monolayer MoSe<sub>2</sub> covered by Al<sub>0.6</sub>Lu<sub>0.4</sub>O<sub>1.5</sub> by ML-r²SCAN with hybrid band edges (remark: a learned potential made the glass; this method failed a lab check) => CBO (Al<sub>0.6</sub>Lu<sub>0.4</sub>O<sub>1.5</sub> − MoSe<sub>2</sub>) 2.3 eV